Predictions of a model fitted to DFT for possibly hypothetical materials (not simulated directly):

Rb₂TiO₃ (space group P1̄) | ML-r2SCAN | estimated energy band gap: 4.25 eV
LaIr₃F₁₂ (space group P1̄) | ML-r2SCAN | estimated energy band gap: 1.66 eV
Sr₃Pt₂P₄ (space group C2/m) | ML-r2SCAN | estimated energy band gap: 0.00 eV
Ba₅TiNiAg₃Pd₂ (space group Fm3̄) | ML-r2SCAN | estimated energy band gap: 0.00 eV